At the ML-r²SCAN with HSE06 band edges level, a lithium substitutional on cadmium (Li(Cd)) in CdZnO2 (cadmium zinc oxide) (Pna21) (remark: further charges may be stable) shows a transition level above valence band (0/-1) of 0.24 eV.

According to ML-r²SCAN and r²SCAN+rVV10, Cd3ZnS4 (P-43m) has a static dielectric constant of 8.9.

At the ML-r²SCAN+rVV10 level, C6H4CuNO2 (Fdd2) shows an estimated band gap of 1.27 eV.

At the ML-HSE06 hybrid DFT level, an arsenic substitutional on sulfur (As(S)) in Al2Na2SiS6 (Cc) (remark: further charges may be stable) shows a transition level above valence band (0/-1) of 1.89 eV.

At the ML-HSE06, on the structure from r²SCAN+rVV10 level, Hg4Be2Te3Se3 (P-1) shows an electronic permittivity of 9.1.

According to ML-r2SCAN meta-GGA, Sr3AgO4 (strontium silver oxide) (P4/mmm) has an estimated band gap of 0.00 eV.

At the ML-r2SCAN meta-GGA level, a (110) slab of V12CN3 (P2) shows a work function of 3.77 eV.

According to ML-r²SCAN with HSE06 band edges, an oxygen self-interstitial (O(i)) in zirconium titanate (I41/a) (growth conditions most conducive to defect formation) (remark: further charges may be stable) has a formation energy with Fermi level in mid gap of 2.65 eV.

According to ML-r2SCAN meta-GGA, Zn8Ti16CaSr7N32 (I4/mmm) (at a temperature of 300 K) has an isotopically pure lattice thermal conductivity of 4.1 W/(m K).

At the ML-r²SCAN with hybrid band edges level, GaN with an amorphous TiHfO4 overlayer (remark: a learned potential made the glass; this method failed a lab check) shows an electron barrier of 1.01 eV.

According to ML-HSE06 with spin–orbit coupling, In0.5Al0.1875Ga0.3125As/CdSTe (Te fraction 0.375) (substrate: InP(001)) (remark: this method failed a lab check) has a hole barrier from the first layer into the second of 0.27 eV.

At the ML-r2SCAN meta-GGA level, dilute-limit Al incorporation in iridium (Fm-3m) shows a heat of solution from its element of -1.69 eV.

According to ML-r2SCAN meta-GGA, Sc2Li2O2SeS (P-1) has a shear modulus of 45.7 GPa.

According to ML-r2SCAN meta-GGA, Mn6Ni2Ge3Mo4Pt17 (P31m) has an estimated band gap of 0.00 eV.

At the ML-r²SCAN+rVV10 level, cubic LiF(100) on a cubic AlP(110) substrate (remark: this method failed a lab check) shows a work of separation of 0.49 J/m².

According to an ML model of a dielectric-dependent hybrid with spin–orbit coupling, SrHfO3/LaGaO3 (substrate: SrTiO3(001)) (remark: this method failed a lab check) has an electron barrier from the first layer into the second of -0.30 eV.

At the ML model of the study of adsorption in HSE06 (starting from r²SCAN's structures) level, the (001) surface of BaNi2Si2 (I4/mmm) shows an adsorption energy of CO by HSE06 of -0.89 eV.

According to ML-r²SCAN+rVV10, Ag7TmY6Se5S9 (C2) (at a temperature of 300 K) has an isotopically pure lattice thermal conductivity of 0.72 W/(m K).

At the ML-r2SCAN meta-GGA level, a (100) slab of Zn4Y2N (zinc yttrium nitride) (I41/amd) shows a work function of 3.53 eV.

According to ML-r²SCAN with HSE06's shift, melt-quenched amorphous Si–Se–S (16 at.% Si, 67 at.% Se and 17 at.% S) (remark: a learned potential made the glass; this method failed a lab check) has an estimated Tauc gap of 1.74 eV.

According to ML-r²SCAN, quasi-harmonic to first order, scandium diboride (P6/mmm) has a mean linear thermal expansion at 300 K by r2SCAN of 6.1 10⁻⁶/K.

According to ML-r2SCAN meta-GGA, BaLa2TeO7 (P21/c) (remark: without LO-TO splitting) has a highest zone-center phonon frequency of 715 cm-1.

According to ML-r2SCAN meta-GGA, intermetallic Mg3Al (C2/m) has a shear modulus of 24.0 GPa.

At the ML-r2SCAN meta-GGA level, the (115) surface of HoCoGa (Amm2) shows a work function of 3.64 eV.